Surrogate-model predictions for real and hypothetical materials.

According to ML-r2SCAN meta-GGA, La3YSc2Ga4Cu8 (#12) has an intraband plasma frequency of 2.9 eV.

According to ML-r2SCAN meta-GGA, Cs3Ir2H9 (P63/mmc) has a hole effective mass mh* of 24 m₀.

At the ML-r2SCAN meta-GGA level, intermetallic SrCo4Ga8 (#139) shows a bulk modulus B0 of 104 GPa.

According to ML-r²SCAN with HSE06 band edges, a Sr_i center in Sr3Al2As4 (strontium aluminum arsenide) (#15) (growth conditions giving the lowest defect formation energy) (remark: further charges may be stable) has an energy of defect formation with the Fermi level at the gap centre of 3.0 eV.